Surrogate-model predictions

{"compound": "monoclinic hafnia", "system": "Ag replacing Hf complexed with Ca replacing Hf (Ag_{Hf}–Ca_{Hf})", "method": "estimated HSE06 hybrid DFT", "binding energy (positive if they attract) (Fermi level at the conduction band's bottom) [eV]": -1.03}
{"compound": "diamond cubic silicon", "system": "substitutional As complexed with Mn in an interstitial position (As_{Si}–Mnᵢ)", "method": "ML-predicted HSE06 hybrid DFT", "binding energy (positive if they attract) (Fermi level at the conduction band's bottom) [eV]": 0.36}
{"compound": "rhombohedral yttrium oxyfluoride", "space_group": "No. 166", "system": "interstitial Au (Auᵢ) diffusion, rhombohedral, -1 charge state", "method": "ML-predicted r2SCAN meta-GGA", "migration barrier [eV]": 1.46}
{"compound": "C-type yttria", "system": "Ca replacing Y complexed with Cl replacing O (Ca_{Y}–Cl_{O})", "method": "ML-estimated HSE06 hybrid DFT", "binding energy (positive if they attract) (Ca_Y(+1) + Cl_O(+2) → Ca_Y–Cl_O(+3)) [eV]": 0.86}
{"compound": "rutile titania", "space_group": "No. 136", "system": "As replacing Ti complexed with vanadium in an interstitial position", "method": "ML-HSE06 hybrid DFT", "remark": "shallow levels aren't counted", "transition level above valence band (+3/+2) [eV]": 2.53}
{"compound": "bixbyite indium(III) oxide", "space_group": "No. 206", "system": "Al replacing In complexed with vanadium in an interstitial position", "method": "surrogate HSE06 hybrid DFT", "binding energy (positive if they attract) (Fermi level at the host's own trapped hole's level) [eV]": 0.29}
{"compound": "sinoite (disilicon dinitride oxide)", "system": "Mg replacing Si complexed with Mn replacing Si (Mg_{Si}–Mn_{Si})", "method": "ML-estimated HSE06 hybrid DFT", "binding energy (positive if they attract) (Fermi level at mid-gap) [eV]": -0.26}
{"compound": "tetragonal stannous oxide", "system": "S replacing O complexed with the Sn vacancy (S_{O}–V_{Sn})", "method": "ML-estimated HSE06 hybrid DFT", "binding energy (positive if they attract) (between neutral defects) [eV]": 1.48}
{"compound": "cubic silicon carbide", "space_group": "No. 216", "system": "interstitial Ta (Taᵢ) diffusion, 3C, neutral", "method": "surrogate HSE06 hybrid DFT", "migration barrier [eV]": 1.86}
{"compound": "ZnSe", "space_group": "F-43m", "system": "Re migration by the vacancy mechanism, zinc-blende, on Zn's site, paired with a vacancy of Zn, charge -2", "method": "surrogate r2SCAN meta-GGA", "migration barrier [eV]": 1.72}
{"compound": "wurtzite gallium(III) nitride", "system": "As replacing N complexed with F replacing N (As_{N}–F_{N})", "method": "estimated HSE06 hybrid DFT", "remark": "shallow levels aren't counted", "transition level above valence band (+2/0) [eV]": 2.37}
{"compound": "zinc-blende gallium(III) arsenide", "space_group": "No. 216", "system": "Cu replacing Ga complexed with La replacing Ga (Cu_{Ga}–La_{Ga})", "method": "ML-predicted HSE06 hybrid DFT", "binding energy (positive if they attract) (Fermi level at mid-gap) [eV]": 0.12}
{"compound": "corundum (aluminum oxide)", "system": "Hf replacing Al complexed with Y replacing Al (Hf_{Al}–Y_{Al})", "method": "estimated HSE06 hybrid DFT", "remark": "shallow levels aren't counted", "transition level above valence band (+2/+1) [eV]": 0.12}
{"compound": "2H-aluminum nitride", "system": "N vacancy complexed with Li in an interstitial position (V_{N}–Liᵢ)", "method": "surrogate HSE06 hybrid DFT", "remark": "shallow levels aren't counted", "transition level above valence band (+1/0) [eV]": 3.55}
{"compound": "h-boron nitride", "system": "N on the B site complexed with S replacing N (N_{B}–S_{N})", "method": "ML-predicted HSE06 hybrid DFT", "binding energy (positive if they attract) (between neutral defects) [eV]": 3.18}
{"compound": "alpha-quartz silicon dioxide", "space_group": "No. 154", "system": "F replacing O complexed with Li replacing Si (F_{O}–Li_{Si})", "method": "surrogate HSE06 hybrid DFT", "remark": "shallow levels aren't counted", "transition level below conduction band (-1/-2) [eV]": 4.12}
{"compound": "zinc-blende ZnS", "space_group": "No. 216", "system": "Ca replacing Zn complexed with N replacing S (Ca_{Zn}–N_{S})", "method": "ML-HSE06 hybrid DFT", "remark": "shallow levels aren't counted", "transition level above valence band (0/-1) [eV]": 0.47}
{"compound": "wurtzite ZnO", "space_group": "P63mc", "system": "Ga on Zn's site next to interstitial Li", "method": "surrogate HSE06 hybrid DFT", "binding energy (positive if they attract) (Fermi level at the valence band's top) [eV]": -0.56}
{"compound": "monoclinic gallium(III) oxide", "space_group": "No. 12", "system": "interstitial Sr (Srᵢ) diffusion, β-phase, +2 charge state", "method": "ML-estimated r2SCAN meta-GGA", "migration barrier [eV]": 0.83}
{"compound": "monoclinic IGZO", "space_group": "No. 10", "system": "Ga on the Zn site complexed with Sr replacing Ga (Ga_{Zn}–Sr_{Ga}), ordered alloy", "method": "surrogate HSE06 hybrid DFT", "binding energy (positive if they attract) (Ga_Zn(+1) + Sr_Ga(+1) → Ga_Zn–Sr_Ga(+2)) [eV]": -0.17}
{"compound": "zinc-blende SiGe", "space_group": "F-43m", "system": "Br on Ge's site next to interstitial F, an ordered alloy", "method": "ML-estimated HSE06 hybrid DFT", "binding energy (positive if they attract) (Fermi level at mid-gap) [eV]": 1.4}
{"compound": "rhombohedral LAO", "space_group": "No. 167", "system": "As replacing O complexed with Sr replacing La (As_{O}–Sr_{La})", "method": "ML-estimated HSE06 hybrid DFT", "remark": "shallow levels aren't counted", "transition level above valence band (0/-1) [eV]": 2.4}
{"compound": "alpha-quartz germania", "system": "Ag replacing Ge complexed with Ti replacing Ge (Ag_{Ge}–Ti_{Ge})", "method": "estimated HSE06 hybrid DFT", "binding energy (positive if they attract) (Ag_Ge(-1) + Ti_Ge(0) → Ag_Ge–Ti_Ge(-1)) [eV]": 0.57}
{"compound": "cubic indium(III) phosphide", "space_group": "No. 216", "system": "interstitial Zr (Zrᵢ) diffusion, zinc-blende, +2 charge state", "method": "ML-estimated r2SCAN meta-GGA", "migration barrier [eV]": 1.55}
{"compound": "monoclinic zirconium dioxide", "system": "Nb replacing Zr complexed with W replacing Zr (Nb_{Zr}–W_{Zr})", "method": "ML-HSE06 hybrid DFT", "binding energy (positive if they attract) (Nb_Zr(+1) + W_Zr(+1) → Nb_Zr–W_Zr(+2)) [eV]": -0.06}
{"compound": "CuAu-I ordered InGaAs2", "space_group": "P-4m2", "system": "C on In's site next to Zr on Ga's site, an ordered alloy", "method": "estimated HSE06 hybrid DFT", "remark": "shallow levels aren't counted", "transition level above valence band (+1/0) [eV]": 0.59}
{"compound": "cubic gallium(III) phosphide", "space_group": "No. 216", "system": "interstitial Hf (Hfᵢ) diffusion, zinc-blende, +2 charge state", "method": "ML-estimated HSE06 hybrid DFT", "migration barrier [eV]": 1.65}
{"compound": "ceria (CeO2)", "space_group": "Fm-3m", "system": "C on O's site next to interstitial K", "method": "surrogate HSE06 hybrid DFT", "binding energy (positive if they attract) (C_O(+6) + K_i(+1) → C_O–K_i(+7)) [eV]": -0.49}
{"compound": "cubic cadmium telluride", "space_group": "No. 216", "system": "interstitial S (Sᵢ) diffusion, zinc-blende, -2 charge state", "method": "surrogate r2SCAN meta-GGA", "migration barrier [eV]": 0.97}
{"compound": "monoclinic ordered Hf₀.₅Zr₀.₅O₂", "space_group": "No. 7", "system": "Fe replacing Hf complexed with N in an interstitial position (Fe_{Hf}–Nᵢ), ordered alloy", "method": "ML-estimated HSE06 hybrid DFT", "binding energy (positive if they attract) (Fe_Hf(-4) + N_i(-1) → Fe_Hf–N_i(-5)) [eV]": -0.11}
{"compound": "cubic germanium", "space_group": "No. 227", "system": "interstitial Mn (Mnᵢ) diffusion, diamond-cubic, +1 charge state", "method": "ML-estimated r2SCAN meta-GGA", "migration barrier [eV]": 0.34}
{"compound": "BAs", "space_group": "F-43m", "system": "N migration by the interstitial mechanism, zinc-blende, charge 0", "method": "surrogate HSE06 hybrid DFT", "migration barrier [eV]": 1.42}